Surrogate-model predictions

{"compound": "baddeleyite-type hafnium dioxide", "system": "Li–Ta complex (Li_i–Ta_Hf)", "method": "estimated DFT-HSE06", "binding energy (positive if they attract) (between neutral defects) [eV]": 0.82}
{"compound": "4H-carborundum", "system": "Fe–C complex (Fe_i–C_Si)", "method": "ML-DFT-HSE06", "remark": "shallow levels aren't counted", "transition level below conduction band (+1/0) [eV]": 0.75}
{"compound": "w-aluminium nitride", "system": "nitrogen divacancy (V_N–V_N)", "method": "ML-DFT-HSE06", "binding energy (positive if they attract) (v_N(-1) + v_N(0) → v_N–v_N(-1)) [eV]": 1.25}
{"compound": "diamond-cubic germanium", "space_group": "Fd-3m", "system": "Mn–H complex (Mn_i–H_i)", "method": "ML-DFT-HSE06", "binding energy (positive if they attract) (Fermi level at mid-gap) [eV]": 1.48}
{"compound": "quartz-type germanium oxide", "system": "Te–Li complex (Te_O–Li_Ge)", "method": "ML-estimated DFT-HSE06", "binding energy (positive if they attract) (Li_Ge(+1) + Te_O(+2) → Li_Ge–Te_O(+3)) [eV]": 7.01}
{"compound": "cubic zinc telluride", "system": "Zn–F complex (Zn_Te–F_Te)", "method": "ML-DFT-HSE06", "binding energy (positive if they attract) (F_Te(+1) + Zn_Te(+1) → F_Te–Zn_Te(+2)) [eV]": 0.16}
{"compound": "molybdenum(IV) sulfide", "space_group": "P63/mmc", "system": "H_i migration, bulk 2H, singly negative", "method": "estimated DFT-r2SCAN", "migration barrier [eV]": 0.75}
{"compound": "wurtzite ZnO", "space_group": "P63mc", "system": "C on O's site next to Cu on Zn's site", "method": "ML-DFT-HSE06", "binding energy (positive if they attract) (Fermi level at mid-gap) [eV]": 0.6}
{"compound": "zircon-type ZrSiO4", "system": "W–N complex (W_Si–N_O)", "method": "ML-DFT-HSE06", "binding energy (positive if they attract) (N_O(-1) + W_Si(0) → N_O–W_Si(-1)) [eV]": 0.36}
{"compound": "ordered Hf0.5Zr0.5O2", "space_group": "Pc", "system": "Mn–C complex (Mn_Zr–C_O), alloy with ordered site occupancy", "method": "ML-DFT-HSE06", "binding energy (positive if they attract) (between neutral defects) [eV]": 3.72}
{"compound": "2H-tungsten(IV) selenide", "space_group": "P63/mmc", "system": "Si–Re complex (Si_W–Re_W)", "method": "ML-estimated DFT-HSE06", "binding energy (positive if they attract) (between neutral defects) [eV]": 1.02}
{"compound": "magnesia", "space_group": "Fm-3m", "system": "vacancy-assisted diffusion of substitutional Cl on O sites, rock-salt, singly positive", "method": "ML-estimated DFT-HSE06", "migration barrier [eV]": 4.66}
{"compound": "2H-tungsten disulphide", "space_group": "P63/mmc", "system": "Si–Ca complex (Si_W–Ca_W)", "method": "ML-DFT-HSE06", "binding energy (positive if they attract) (Fermi level at the valence band's top) [eV]": 1.14}
{"compound": "β-Si3N4", "space_group": "P63/m", "system": "Zn on Si's site next to a vacancy of Si", "method": "ML-predicted DFT-HSE06", "binding energy (positive if they attract) (Fermi level at mid-gap) [eV]": -1.23}
{"compound": "quartz (silicon dioxide)", "space_group": "P3221", "system": "Si–P complex (Si_i–P_Si)", "method": "ML-predicted DFT-HSE06", "binding energy (positive if they attract) (P_Si(-1) + Si_i(0) → P_Si–Si_i(-1)) [eV]": 2.58}
{"compound": "zinc-blende gallium(III) antimonide", "system": "O–Ge complex (O_Sb–Ge_Ga)", "method": "ML-DFT-HSE06", "binding energy (positive if they attract) (Fermi level at the conduction band's bottom) [eV]": 0.75}
{"compound": "α-stannous oxide", "space_group": "P4/nmm", "system": "vanadium interstitial next to the Be interstitial", "method": "estimated DFT-HSE06", "remark": "shallow levels aren't counted", "transition level above valence band (+3/+2) [eV]": 0.41}
{"compound": "beta-Ga2O3", "space_group": "C2/m", "system": "Hf on Ga's site next to Mn on Ga's site", "method": "ML-estimated DFT-HSE06", "remark": "shallow levels aren't counted", "transition level above valence band (+2/+1) [eV]": 1.31}
{"compound": "rutile titania", "system": "Te–Be complex (Te_O–Be_Ti)", "method": "surrogate DFT-HSE06", "binding energy (positive if they attract) (Be_Ti(-2) + Te_O(+6) → Be_Ti–Te_O(+4)) [eV]": 2.59}
{"compound": "indium(III) phosphide", "space_group": "F-43m", "system": "vacancy-assisted diffusion of substitutional W on In sites, zinc-blende, doubly negative", "method": "ML-estimated DFT-r2SCAN", "migration barrier [eV]": 2.15}
{"compound": "CuAu-I ordered In0.5Ga0.5As", "system": "Ge–Ga complex (Ge_Ga–Ga_As), alloy with ordered site occupancy", "method": "ML-estimated DFT-HSE06", "binding energy (positive if they attract) (Fermi level at the conduction band's bottom) [eV]": 1.1}
{"compound": "tetragonal strontium titanium oxide", "space_group": "I4/mcm", "system": "Co–Ge complex (Co_i–Ge_Sr)", "method": "ML-DFT-HSE06", "remark": "shallow levels aren't counted", "transition level below conduction band (+1/-1) [eV]": 0.23}
{"compound": "rhombohedral lanthanum aluminum oxide", "space_group": "R-3c", "system": "Ni–Ta complex (Ni_i–Ta_La)", "method": "surrogate DFT-HSE06", "remark": "shallow levels aren't counted", "transition level above valence band (+2/+1) [eV]": 3.87}
{"compound": "wurtzite gallium(III) nitride", "system": "N–Ag complex (N_Ga–Ag_Ga)", "method": "ML-DFT-HSE06", "remark": "shallow levels aren't counted", "transition level above valence band (+2/+1) [eV]": 0.23}
{"compound": "ceria (CeO2)", "space_group": "Fm-3m", "system": "Ga on O's site next to Sc on Ce's site", "method": "estimated DFT-HSE06", "binding energy (positive if they attract) (Ga_O(+5) + Sc_Ce(0) → Ga_O–Sc_Ce(+5)) [eV]": 1.26}
{"compound": "cubic indium sesquioxide", "system": "Sn–La complex (Sn_In–La_In)", "method": "ML-predicted DFT-HSE06", "binding energy (positive if they attract) (La_In(+1) + Sn_In(+1) → La_In–Sn_In(+2)) [eV]": -0.14}
{"compound": "monoclinic ZrO2", "space_group": "P21/c", "system": "Ca on Zr's site next to interstitial O", "method": "estimated DFT-HSE06", "binding energy (positive if they attract) (Ca_Zr(0) + O_i(+1) → Ca_Zr–O_i(+1)) [eV]": 1.29}
{"compound": "corundum (aluminium oxide)", "system": "K–As complex (K_i–As_Al)", "method": "estimated DFT-HSE06", "remark": "shallow levels aren't counted", "transition level above valence band (-1/-2) [eV]": 7.48}
{"compound": "carbon", "space_group": "Fd-3m", "system": "Zn_i migration, diamond-cubic, doubly positive", "method": "ML-predicted DFT-r2SCAN", "migration barrier [eV]": 1.24}
{"compound": "h-BN", "space_group": "P63/mmc", "system": "Ga on N's site next to O on N's site", "method": "ML-estimated DFT-HSE06", "remark": "shallow levels aren't counted", "transition level above valence band (0/-1) [eV]": 3.75}
{"compound": "zinc-blende Si0.5Ge0.5", "system": "K–Sc complex (K_i–Sc_Si), alloy with ordered site occupancy", "method": "ML-predicted DFT-HSE06", "binding energy (positive if they attract) (Sc_Si(-1) + K_i(+1) → Sc_Si–K_i(0)) [eV]": 0.52}
{"compound": "HfSiO4", "space_group": "I41/amd", "system": "Ag on Si's site next to Zn on Si's site", "method": "ML-DFT-HSE06", "binding energy (positive if they attract) (between neutral defects) [eV]": 0.81}